# Values estimated by a neural network for known or invented materials

We ran ML-r2SCAN+rVV10 with HSE06 band edges on Zn on Ag's site in AgZnInTe3 [P-1] (remark: further charges may be stable) and found that its transition level below conduction band (+1/0) is 0.01 eV.
When a hydrogen interstitial defect in AlSb3O9 [C2/c] is calculated with ML-hybrid DFT (HSE06) (remark: further charges may be stable), the transition level below conduction band (+1/0) is 0.02 eV.
We ran ML-r2SCAN with HSE06 band edges on a native nitrogen interstitial in magnesium cyanamide (MgCN2) [Pna21] (remark: further charges may be stable) and found that its transition level below conduction band (+1/0) is 4.37 eV.
When a rhodium atom occupying a copper lattice site in CuBSeS [Cc] is calculated with ML-r2SCAN with HSE06 band edges (remark: further charges may be stable), the transition level below conduction band (+1/0) is 1.68 eV.
We ran ML-DD-RSH-CAM on a native tantalum interstitial in Ta2GaSbO8 [P212121] (remark: further charges may be stable) and found that its transition level below conduction band (+1/0) is 1.30 eV.
When a beryllium-on-copper antisite defect in Cu2BeGeS4 [I-42m] is calculated with ML-hybrid DFT (HSE06) (remark: further charges may be stable), the transition level below conduction band (+1/0) is 0.11 eV.
We ran ML-hybrid DFT (HSE06) on a neodymium atom occupying a cadmium lattice site in cadmium telluride (CdTe) [P3221] (remark: further charges may be stable; 4f levels left out) and found that its transition level below conduction band (+1/0) is 0.01 eV.
We ran ML-hybrid DFT (HSE06) on a nitrogen atom occupying an oxygen lattice site in MgZn3O4 [Pmn21] (remark: further charges may be stable) and found that its transition level below conduction band (+1/0) is 2.55 eV.
We ran ML-hybrid DFT (HSE06) on a vacancy on the bromine sublattice in barium hydroxybromide (Ba(OH)Br) [Pnma] (remark: further charges may be stable) and found that its transition level below conduction band (+1/0) is 1.15 eV.
We ran ML-hybrid DFT (HSE06) on an antimony-on-gallium antisite defect in GaAlSb2 [I-42d] (remark: further charges may be stable) and found that its transition level below conduction band (+1/0) is 0.62 eV.
We ran ML-hybrid DFT (HSE06) on a vacancy on the fluorine sublattice in C32H28F6Mo8O4Zn [P-1] (remark: further charges may be stable) and found that its transition level below conduction band (+1/0) is 1.81 eV.
We ran ML-DD-RSH-CAM on a native silver interstitial in SrAg2(CO3)2 [C2/m] (remark: further charges may be stable) and found that its transition level below conduction band (+1/0) is 1.14 eV.